Machine-learning estimates, not calculations

compound  symmetry  system  functional  remark  result
monoclinic HfO2  -  pair made of an interstitial Cu atom and Be substituting for Hf  estimated HSE06  -  complex binding energy for Be_Hf^{0} + Cu_i^{+2} ⇌ (Be_Hf–Cu_i)^{+2} (isolated defects minus complex) 1.61 eV
ZrHfO4  #7  pair made of an interstitial Cu atom and Ga substituting for Hf, chemically ordered alloy  ML-predicted HSE06  shallow levels aren't counted  trap level Et − Ev (+1/0) 2.66 eV
m-ZrO2  -  pair made of Sn substituting for Zr and Al substituting for Zr  surrogate HSE06  -  complex binding energy for Al_Zr^{+1} + Sn_Zr^{0} ⇌ (Al_Zr–Sn_Zr)^{+1} (isolated defects minus complex) 0.3 eV
ZnGaInO4  #10  pair made of K substituting for Ga and Ca substituting for Zn, chemically ordered alloy  estimated HSE06  -  complex binding energy for neutral defects (isolated defects minus complex) 0.29 eV
low quartz (SiO2)  -  pair made of an interstitial H atom and Te substituting for O  surrogate HSE06  shallow levels aren't counted  trap level Et − Ev (+2/+1) 0.47 eV
GaN  -  pair made of an interstitial F atom and an interstitial C atom  ML-predicted HSE06  -  complex binding energy for C_i^{+2} + F_i^{0} ⇌ (C_i–F_i)^{+2} (isolated defects minus complex) 1.81 eV
alpha-SnO  #129  pair made of La substituting for Sn and Cl substituting for O  ML-HSE06  shallow levels aren't counted  trap level Et − Ev (+2/0) 0.12 eV
2H-MoS2  -  pair made of an interstitial Cu atom and Zn substituting for Mo  ML-HSE06  shallow levels aren't counted  trap level Et − Ev (-1/-2) 0.72 eV
GaP  -  pair made of an interstitial F atom and Se substituting for P  surrogate HSE06  -  complex binding energy for Fermi level at the conduction band minimum (isolated defects minus complex) 0.52 eV
beta-Ga2O3  C2/m  interstitial Cu next to interstitial Ga  ML-estimated HSE06  -  complex binding energy for Cu_i^{+1} + Ga_i^{+1} ⇌ (Cu_i–Ga_i)^{+2} (isolated defects minus complex) 1.03 eV
Ge  -  interstitial I (I_i) diffusion, 1+ charge state  ML-estimated r²SCAN  -  migration barrier 1.71 eV
ZnO  -  pair made of a native Zn interstitial and Sn substituting for Zn  estimated HSE06  -  complex binding energy for neutral defects (isolated defects minus complex) 0.05 eV